Machine-learning estimates, not calculations

Compound; Functional; Remark; Work of interfacial separation per unit area [J/m²]
Ca(111) on CeO2(111) (fluorite structure); surrogate r²SCAN+rVV10; this method failed a lab check: a work of adhesion's change between two substrates; 2.59